Surrogate-model predictions

monoclinic HfO2 (space group P21/c), Al on Hf's site next to interstitial Mn; ML-estimated HSE06; binding energy (Fermi level at the conduction band's bottom): 0.37 eV